Estimates for ideal, clean interfaces

crystal; functional; remark; interfacial work of separation [J m⁻²]
orthorhombic BaAu2P4(001) with an α-CdP2(100) overlayer; ML-estimated r2SCAN+rVV10; -; 0.97
cubic ZrIr3(100) with a L21 Co2MnAl(111) overlayer; ML-estimated r2SCAN+rVV10; -; 5.7
P63/mmc Ti2AlC(0001) on Fd-3m Si(111); ML-estimated r2SCAN+rVV10; this method failed a lab check: work of separation; 4.04
orthorhombic VB(010) with a hexagonal TaS2(0001) overlayer; ML-estimated r2SCAN+rVV10; -; 2.96
AlB2-type YSi2(11-20) with a bcc Cr(110) overlayer; ML-estimated r2SCAN+rVV10; -; 2.9
fcc Au(111) with a fcc Co(110) overlayer; ML-estimated r2SCAN+rVV10; -; 3.2
orthorhombic SrCO3(101) with a fcc Th(100) overlayer; ML-estimated r2SCAN+rVV10; this method failed a lab check: work of separation; 0.81
orthorhombic Sr3As4(010) with a tetragonal TiAlN2(001) [rock salt (100)] overlayer; ML-estimated r2SCAN+rVV10; this method failed a lab check: work of separation; 0.79
cubic Nb3Pt(110) with a tetragonal TaP(001) overlayer; ML-estimated r2SCAN+rVV10; -; 4.87
trigonal V6C5(0001) with a hexagonal La(0001) overlayer; ML-estimated r2SCAN+rVV10; -; 3.32
Pna21 ZnSiN2(010) on R-3c TeO3(01-12); ML-estimated r2SCAN+rVV10; -; 3.23
cubic Si(100) with a rhombohedral LaCuO3(01-12) overlayer; ML-estimated r2SCAN+rVV10; this method failed a lab check: work of separation; 5.94
hcp Os(10-10) with a tetragonal TiSb2(110) overlayer; ML-estimated r2SCAN+rVV10; -; 3.82
antifluorite Mg2Si(110) with a cubic LaPt2(110) overlayer; ML-estimated r2SCAN+rVV10; this method failed a lab check: work of separation; 2.32
P-6m2 TaN(10-10) on P4/nmm BaHI(001); ML-estimated r2SCAN+rVV10; this method failed a lab check: work of separation; 0.25
Hf(0001)/BaSO4(100); ML-estimated r2SCAN+rVV10; this method failed a lab check: a work of adhesion's change between two substrates; 1.15